Within ML-r2SCAN+D3, amorphous Ge42Sb26Te32 (remark: a learned potential made the glass) is found to have a formation energy per atom of 0.06 eV/atom.
Ag3NaO12P3V (P-1, no. 2) was studied in ML-r2SCAN+U and HSE06, where its static k value equals 12.6.
amorphous Ca24Se52Al24 was studied in ML-r2SCAN with HSE06's shift (remark: a learned potential made the glass; this method failed a lab check), where its predicted E_Tauc equals 3.13 eV.
Within ML-DFT-PBEsol, FeO3Zn (Pm-3m, no. 221) is found to have an electrical resistivity at 300 K of 47 micro-ohm cm.
Within ML-r2SCAN+U, BeCuF4 (C2/c, no. 15) is found to have an electron effective mass m* of 31 m_e.
Co68Ge7Hf25 glass was studied in ML-DFT-r2SCAN (remark: a learned potential made the glass), where its formation energy per atom equals -0.12 eV/atom.
AgCuHgSe4Si (I-4, no. 82) was studied in ML-DFT-r2SCAN (remark: without LO-TO splitting), where its highest optical phonon frequency at Γ equals 400 cm-1.
Within ML-r2SCAN+rVV10 with HSE06 band edges, C2/m TaAs2(20-1) on P4/nmm PrOI(001), fit 2 (remark: this method failed a lab check; 4f levels left out) is found to have an electron Schottky barrier of 2.40 eV.
Within ML-r2SCAN+rVV10, the (100) surface of SrCa2Sc3Ga2Ge (P213) is found to have a work function Φ of 2.96 eV.
La4PtY8 (Pmm2, no. 25) was studied in ML-DFT-r2SCAN, where its heat of formation equals -0.19 eV/atom.
Within ML-DFT-r2SCAN, LiMg2IO6 (R-3) is found to have a predicted band-gap energy of 3.57 eV.
Li2PtTe (I4/mmm) was studied in ML-DFT-HSE06, where its predicted band-gap energy equals 0.00 eV.